compound	method	remark	work of separation W_sep [J m-2]
W (110)/MgWO4 (−111) (wolframite type) interface	ML-r²SCAN+rVV10	this method failed a lab check	1.69
Y (0001)/Mo2C (110) (ζ-Fe2N type) interface	ML-r²SCAN+rVV10	this method failed a lab check	3.69